Machine-learning estimates:

tetragonal CsGdS4 [P4/nbm, #125] by ML-r²SCAN+rVV10 -> m_h* 0.57 mₑ